Compound & Symmetry & System & Functional & Remark & Result \\
\hline
Sr3As2 & R-3c & neutral As vacancy, As-rich & ML-r2SCAN & - & defect formation energy 3.58 eV \\
Al$_{0.9375}$In$_{0.0625}$N/In$_{0.3125}$Al$_{0.4375}$Ga$_{0.25}$N (substrate: Al$_{0.5}$Ga$_{0.5}$N(0001)) & - & - & ML-HSE06 + spin-orbit coupling & this method failed a lab check & hole barrier from the first layer into the second -0.75 eV \\
Y$_2$GeO$_5$ & P2$_1$/c, #14 & - & ML-PBE0 & - & estimated band gap 6.48 eV \\
Fe$_{15}$Ru$_{15}$In$_2$Ga$_{28}$(112) surface & P4/mmm, #123 & - & an ML model of the study of adsorption in HSE06 (starting from r²SCAN's structures) & - & adsorption energy of H by HSE06 -0.74 eV \\